Estimates, from a fitted model

K<sub>6</sub>ZnSe<sub>4</sub> (space group P6<sub>3</sub>mc) -> ML-estimated c-axis lattice constant: 4.696 Å